formula  symmetry  method  birefringence in the long-wavelength limit
K2MgB4N4H20  I41/a  ML-r2SCAN shifted to the HSE06 gap  0.005